nickel arsenide (NiAs) (space group Fm-3m) was studied in ML-r2SCAN, where its zero-point vibrational energy (ZPVE) equals 30 meV per atom.

Within ML-r2SCAN, NaTmS2 (space group R-3m) is found to have a zero-point vibrational energy (ZPVE) of 34 meV per atom.

Within ML-r2SCAN, Ca2SnN2 (space group Cmce) is found to have a zero-point vibrational energy (ZPVE) of 51 meV per atom.

K2Cu2Te5 (space group Cmcm) was studied in ML-r²SCAN+rVV10, where its zero-point vibrational energy (ZPVE) equals 19 meV per atom.

molybdenum tetrafluoride (MoF4) (space group P21/c) was studied in ML-r²SCAN+U+rVV10, where its zero-point vibrational energy (ZPVE) equals 58 meV per atom.

Ti5Sn4 (space group I4/m) was studied in ML-r2SCAN, where its zero-point vibrational energy (ZPVE) equals 31 meV per atom.

Within ML-r2SCAN, LiTm2ZnB3O9 (space group P-1) is found to have a zero-point vibrational energy (ZPVE) of 94 meV per atom.

AgBTe2 (space group P-1) was studied in ML-r²SCAN+rVV10, where its zero-point vibrational energy (ZPVE) equals 38 meV per atom.

Within ML-r2SCAN, NiMnAlS4 (space group Imma) is found to have a zero-point vibrational energy (ZPVE) of 45 meV per atom.

Rb2Ca2Y2Br3Cl6 (space group C2) was studied in ML-r²SCAN+rVV10, where its zero-point vibrational energy (ZPVE) equals 24 meV per atom.

Within ML-r²SCAN+rVV10, SbPSe3 (space group Pnma) is found to have a zero-point vibrational energy (ZPVE) of 27 meV per atom.

Within ML-r2SCAN, Ra3Sr4O7 (space group P1) is found to have a zero-point vibrational energy (ZPVE) of 34 meV per atom.

Within ML-r2SCAN, GdBi2O4Cl (space group P1) is found to have a zero-point vibrational energy (ZPVE) of 46 meV per atom.

BaAs3 (space group P21/c) was studied in ML-r²SCAN+rVV10, where its zero-point vibrational energy (ZPVE) equals 25 meV per atom.

CsPrSe2 (space group R-3m) was studied in ML-r²SCAN+rVV10, where its zero-point vibrational energy (ZPVE) equals 19 meV per atom.

Within ML-r2SCAN, neodymium diselenide (NdSe2) (space group P21/c) is found to have a zero-point vibrational energy (ZPVE) of 23 meV per atom.

FrZnF3 (space group Pm-3m) was studied in ML-r2SCAN, where its zero-point vibrational energy (ZPVE) equals 35 meV per atom.

Within ML-r2SCAN, NiRhSn (space group P213) is found to have a zero-point vibrational energy (ZPVE) of 28 meV per atom.

Within ML-r2SCAN, Bi2B (space group P-31m) is found to have a zero-point vibrational energy (ZPVE) of 40 meV per atom.

Within ML-r2SCAN, manganese monosilicide (MnSi) (space group P213) is found to have a zero-point vibrational energy (ZPVE) of 51 meV per atom.

MgZnAg2Rh2F12 (space group P312) was studied in ML-r²SCAN+U, where its zero-point vibrational energy (ZPVE) equals 51 meV per atom.

Within ML-r2SCAN, (HXe)(BO) (space group R3m) is found to have a zero-point vibrational energy (ZPVE) of 132 meV per atom.

Within ML-r²SCAN+rVV10, ZnCd7Te8 (space group F-43m) is found to have a zero-point vibrational energy (ZPVE) of 19 meV per atom.

Rb2SnAs2S6 (space group P-3) was studied in ML-r²SCAN+rVV10, where its zero-point vibrational energy (ZPVE) equals 33 meV per atom.

Within ML-r2SCAN, lithium difluorophosphate (LiPO2F2) (space group P2/m) is found to have a zero-point vibrational energy (ZPVE) of 87 meV per atom.

Within ML-r²SCAN+rVV10, GaGeTe3 (space group Pmm2) is found to have a zero-point vibrational energy (ZPVE) of 22 meV per atom.

Within ML-r2SCAN, InSc3O6 (space group Cm) is found to have a zero-point vibrational energy (ZPVE) of 67 meV per atom.

Within ML-r2SCAN, AuCoBi5 (space group P4/mmm) is found to have a zero-point vibrational energy (ZPVE) of 15 meV per atom.

Within ML-r2SCAN, Mn6SiGe (space group P63/m) is found to have a zero-point vibrational energy (ZPVE) of 38 meV per atom.

SrPtZn2 (space group Cmcm) was studied in ML-r2SCAN, where its zero-point vibrational energy (ZPVE) equals 21 meV per atom.

YSc3(BO3)4 (space group P-1) was studied in ML-r2SCAN, where its zero-point vibrational energy (ZPVE) equals 98 meV per atom.

Within ML-r²SCAN+rVV10, Sc4Te3Se3 (space group Cm) is found to have a zero-point vibrational energy (ZPVE) of 27 meV per atom.